Surrogate-model predictions

{"compound": "hafnium zirconate (HfZrO4)", "space_group": "Pc, No. 7", "system": "nitrogen interstitial defect paired with a hafnium monovacancy (N_i–V_Hf), an ordered alloy", "method": "estimated DFT-HSE06", "binding energy (positive if they attract) (v_Hf(-4) + N_i(+2) → v_Hf–N_i(-2)) [eV]": 3.77}
{"compound": "wurtzite gallium mononitride", "space_group": "P6_3mc, No. 186", "system": "carbon at the nitrogen position paired with arsenic at the gallium position (CN–AsGa)", "method": "ML-estimated DFT-HSE06", "binding energy (positive if they attract) (As_Ga(0) + C_N(-1) → As_Ga–C_N(-1)) [eV]": 0.7}